Surrogate-model predictions

Compound; Theory; Remark; Result
Nb3Ge (100) (Pm-3n) on top of RuO2 (110) (P42/mnm); ML-estimated r²SCAN+rVV10; -; ideal work of separation (W_sep) 4.34 J m⁻²
Re (0001) on top of Ti-terminated Ti2AlN (0001); ML-estimated r²SCAN+rVV10; this method has passed no lab check, and failed one on pairs that react; separation work 5.55 J m⁻²
Ba3SnO (100) (Pm-3m) on top of VIr3 (100) (Pm-3m); ML-estimated r²SCAN+rVV10; -; ideal work of separation (W_sep) 2.7 J m⁻²
Cu3Ge (100) (Pmmn) on top of NbPd3 (101) (I4/mmm); ML-estimated r²SCAN+rVV10; -; ideal work of separation (W_sep) 3.42 J m⁻²
Cu3Al (100) (Pmmn) on top of YbIn (111) (Pm-3m); ML-estimated r²SCAN+rVV10; -; ideal work of separation (W_sep) 2.41 J m⁻²
MoP (10-11) (P-6m2) on top of Ag2BaS2 (10-11) (P-3m1); ML-estimated r²SCAN+rVV10; this method failed a lab check: work of separation; ideal work of separation (W_sep) 1.49 J m⁻²
NbGa3 (001) (I4/mmm) on top of Ti5Al2C3 (0001) (R-3m); ML-estimated r²SCAN+rVV10; -; ideal work of separation (W_sep) 4.3 J m⁻²
Li (110) (Im-3m) on top of CaWO4 (112) (I41/a); ML-estimated r²SCAN+rVV10; this method failed a lab check: work of separation; ideal work of separation (W_sep) 1.23 J m⁻²
LaZn (110) (Pm-3m) on top of NbB2 (10-11) (P6/mmm); ML-estimated r²SCAN+rVV10; -; ideal work of separation (W_sep) 2.59 J m⁻²
BaPdS2 (110) (Cmcm) on top of SrMoO4 (101) (I41/a); ML-estimated r²SCAN+rVV10; -; ideal work of separation (W_sep) 0.85 J m⁻²
TaB (010) (Cmcm) on top of NaI (100) (Fm-3m); ML-estimated r²SCAN+rVV10; this method failed a lab check: work of separation; ideal work of separation (W_sep) 0.8 J m⁻²
RuO2 (101) (P42/mnm) on top of Ca2GeO4 (100) (Pnma); ML-estimated r²SCAN+rVV10; this method failed a lab check: work of separation; ideal work of separation (W_sep) 0.69 J m⁻²
Pnnm PtGe2(110) on Pm-3m SrMg(100); ML-estimated r²SCAN+rVV10; -; ideal work of separation (W_sep) 2.21 J m⁻²
AlTi4N3 (0001) (P63/mmc) on top of NaInS2 (10-14) (R-3m); ML-estimated r²SCAN+rVV10; this method failed a lab check: work of separation; ideal work of separation (W_sep) 2.93 J m⁻²
SrWO4 (101) (I41/a) on top of CdAs2O6 (10-10) (P-31m); ML-estimated r²SCAN+rVV10; -; ideal work of separation (W_sep) 0.64 J m⁻²
ThGe (100) (Fm-3m) on top of BaS3 (001) (P-421m); ML-estimated r²SCAN+rVV10; this method failed a lab check: work of separation; ideal work of separation (W_sep) 1.83 J m⁻²